Surrogate-model predictions

HfO2 (Pca21), Se_O bound to a nearest-neighbour O vacancy in the 0 charge state, polar orthorhombic
functional: estimated r2SCAN
long-range migration barrier: 3.24 eV

4H-SiC, V_C-Cl_i pair
functional: ML-predicted HSE06
remark: shallow levels aren't counted
position of the 0/-1 level above the VBM: 2.62 eV

θ-Al2O3, Ba_Al substitution next to N on the O site
functional: estimated HSE06
defect-pair binding energy for Ba_Al(-1) + N_O(0) → Ba_Al–N_O(-1): 0.15 eV